# ML estimates for possibly hypothetical materials

H4C2NO in P-62c, hexagonal, neutral H vacancy defect, H-rich by ML-r²SCAN → E_form 1.83 eV
Fr2HgTeBr2F6 in P2_1, monoclinic by ML-HSE → predicted bandgap energy 3.96 eV
cesium copper indium sulfide (CsCuIn10S16) in P-4m2, tetragonal, (112) face by ML-r²SCAN → VBM depth below vacuum 5.43 eV
rock-salt TlI by ML-r²SCAN → incompressibility 15.3 GPa